Crystal, Symmetry, Functional, Electron band mass [m0]
BiPd2F11, No. 140, ML-r²SCAN, 1.1
Sc2Se2Te, No. 71, ML-r²SCAN, 0.5
TiRuPb2Br12, P21, ML-r2SCAN+rVV10, 11
Ni2Hf3S6, No. 157, ML-r²SCAN, 0.8
Al2GeBi4S11, No. 11, ML-r2SCAN+rVV10, 0.6
Na4P2O7, No. 15, ML-r²SCAN, 0.5
Li3Al2PSe7, No. 9, ML-r²SCAN, 0.9
Bi7GaSi8O28, C2, ML-r²SCAN, 1.0
GdZn9In3Bi2O18, No. 160, ML-r2SCAN+U, 0.4
PbBeSiO4, Cm, ML-r²SCAN, 0.8
Zr2P3O10, No. 11, ML-r2SCAN+U, 7
BeCuAsPO7, Pca21, ML-r²SCAN, 11